Estimates only: a machine-learned model predicted what each named method would give, and no value below is a calculation or measurement. Some random noise has been added.

The ML-estimated r2SCAN+rVV10 value of the work of separation for Ti-ended TiB2(0001) (aluminium diboride structure) covered first with 12.6 atoms/nm² of P and then with Pd(111) (remark: this method has passed no lab check, and failed one on pairs that react) is 3.15 J/m2.
The ML-estimated r2SCAN result for the interfacial work of separation of a film of In(101) on Co2Si-type Ni2Si(210) with Cl at an areal density of 12.1 nm^-2 at the interface (remark: not checked against measurements) is 0.4 J/m2.
As for the Fe(110)-on-rock salt-type NaCl(110) interface carrying Cl at 0.17 monolayer coverage (remark: this method failed a lab check: a work of adhesion's change between two substrates), the interfacial work of separation (both surfaces relaxed, impurity retained by the one that binds it more strongly) with ML-estimated r2SCAN+rVV10 comes out at about 0.26 J/m².
The interfacial work of separation for spinel-type MgAl2O4(001) covered first with 2/3 ML of Cl and then with Ag(111) (remark: not checked against measurements), according to ML-estimated r2SCAN, is 0.3 J/m².
At the ML-estimated r2SCAN level, the relaxed work of separation (impurity left on the energetically preferred surface) for Au(111) deposited over C at 8.2 atoms per nm² on rock salt-type VC(001) (remark: not checked against measurements) is 0.48 J/m².
The predicted separation energy per unit area (after relaxation, impurity kept on the side that minimizes the energy) for the Pb(001)/Ta-ended aluminium diboride-type TaB2(0001) interface after the addition of 12.1 atoms of O per square nanometre (remark: this method has passed no lab check, and failed one on pairs that react), using ML-estimated r2SCAN+rVV10, is about 0.5 J/m².
The ML-estimated r2SCAN+rVV10 value of the interfacial work of separation for the Os(0001)/C-ended tungsten carbide-type WC(0001) stack with P at an areal density of 9.1 nm^-2 between the layers (remark: this method has passed no lab check, and failed one on pairs that react) is about 2.3 J/m².
In the case of the Mo(110)/ZrO2(210) (polar orthorhombic hafnia structure) stack with O at a coverage of 0.44 ML between the layers (remark: this method failed a lab check: a work of adhesion's change between two substrates), the relaxed work of adhesion from ML-estimated r2SCAN+rVV10 is 1.4 J/m2.
For rutile-type TiO2(110) coated with Al(001), with 12.5 atoms of O per square nanometre at the boundary (remark: this method failed a lab check: a work of adhesion's change between two substrates), the relaxed separation work expected from ML-estimated r2SCAN+rVV10 is about 2.59 J/m2.
In this work, the relaxed work of separation for Bi(0001)/Mo-ended cubic perovskite-type SrMoO3(001) with 7.3 C atoms per square nanometre between film and substrate (remark: not checked against measurements) at the ML-estimated r2SCAN level is about 0.5 J/m².
The work of separation (relaxed, with the impurity staying on whichever surface gives the lower energy) that ML-estimated r2SCAN+rVV10 assigns to YB6(111) (calcium hexaboride structure) coated with Sb(0001), with S at 0.57 monolayer coverage at the boundary (remark: this method has passed no lab check, and failed one on pairs that react) is 0.41 J/m².
What does ML-estimated r2SCAN give for the relaxed separation energy per unit area of the Sb(0001)/ruthenium diboride-type RuB2(110) interface with Mg at an areal density of 6.1 nm^-2 (remark: not checked against measurements)? 0.89 J/m2.
Evaluating the work of separation for CrB-type TaB(111) coated with TiAl(101), with C at 8.6 atoms per nm² at the boundary (remark: not checked against measurements) with ML-estimated r2SCAN gives 3.4 J/m².
Using ML-estimated r2SCAN, we find that the work of separation after relaxation for the interface between Zr(0001) and Sc2O3(110) (bixbyite structure) containing S at an areal density of 12.5 nm^-2 (remark: not checked against measurements) is 0.3 J/m².
The ML-estimated r2SCAN number for the relaxed interfacial work of separation of W(110) on Ta-ended TaN(10-12) (tungsten carbide structure) with 1.2e15 atoms/cm² of Mn between them (remark: not checked against measurements) is 5.96 J/m2.
Applied to the interface between Nb(110) and YB-ended aluminium diboride-type YB2(11-21) containing N at an areal density of 11.5 nm^-2 (remark: this method has passed no lab check, and failed one on pairs that react), ML-estimated r2SCAN+rVV10 gives the interfacial work of separation (both surfaces relaxed, impurity retained by the one that binds it more strongly) as about 2.9 J/m2.
Density functional theory with ML-estimated r2SCAN+rVV10 puts the interfacial work of separation for the Au(111)/Ta-ended ε-Fe2N-type Ta2N(10-11) interface after the addition of 2.8 atoms of O per square nanometre (remark: this method has passed no lab check, and failed one on pairs that react) at about 2.6 J/m2.
